# Machine-learning estimates

We ran ML-r2SCAN shifted to the HSE06 gap on orthorhombic Ag<sub>3</sub>ZrYSe<sub>4</sub>S [Pmm2] and found that its n<sub>∞</sub> is 2.98. We ran ML-r2SCAN shifted to the HSE06 gap on monoclinic Np<sub>2</sub>Cs<sub>2</sub>O<sub>7</sub> [C2/m] and found that its n<sub>∞</sub> is 1.92. We ran ML-r2SCAN shifted to the HSE06 gap on tetragonal AlHF<sub>2</sub> [I4/mcm] and found that its n<sub>∞</sub> is 1.492. We ran ML-r2SCAN+rVV10 shifted to the HSE06 gap on orthorhombic Sc<sub>2</sub>SrTe<sub>4</sub> [Cmcm] and found that its n<sub>∞</sub> is 3.07.